Hf6FeP2 (P-62m), (10-11) surface
functional: ML-r2SCAN
surface energy: 2.0 J/m²

AlAs1−xSbx (x = 0.625)/AlxGa1−xSb (x = 0.4375) on a (001) GaSb substrate
functional: ML-HSE06+SOC
remark: this method failed a lab check
conduction band offset Ec(Al0.4375Ga0.5625Sb) − Ec(AlAs0.375Sb0.625): 0.2 eV

Rh3Pt4Pd3Co6In2 (R3m)
functional: ML-r2SCAN
modulus of rigidity: 70 GPa

PdIr2Ni5 (P6_3mc)
functional: ML-r2SCAN
remark: without LO-TO splitting
maximum zone-center phonon frequency (no LO-TO splitting): 279 cm⁻¹

SnZnBaF6 (P3)
functional: ML-r2SCAN
mh*: 4 m0

Pd4Rh4Cd (P-3m1), (0001) surface
functional: ML-r2SCAN
WF: 4.8 eV

Mn3InNi (Pm-3m)
functional: ML-r2SCAN
direction-averaged coefficient of linear thermal expansion (CLTE) at room temperature: 15 10⁻⁶/K

Al4Co4La3 (C2/m)
functional: ML-r2SCAN
formation energy from the elements: -0.2 eV per atom

Nb4Na3KN8 (R-3m), (0001) face
functional: ML-r2SCAN+rVV10
ionization potential: 1.5 eV

NiCuZn2La4O12 (P-1)
functional: ML-r2SCAN
estimated bandgap: 0.1 eV

Mo2O2BrCl5 (P2_1)
functional: ML-r2SCAN+U
estimated bandgap: 1.8 eV

VTaNa4Tl2S8 (P-42m)
functional: ML-HSE06
formation energy from the elements: -1.0 eV per atom